Predictions of a model fitted to DFT for possibly hypothetical materials.

We ran ML-r²SCAN+rVV10 with HSE06 band edges on a NbRh3(110) [Pm-3m]/MgCl2(0001) [P-3m1] stack (remark: this method failed a lab check) and found that its barrier height Φ_Bn is 1.44 eV.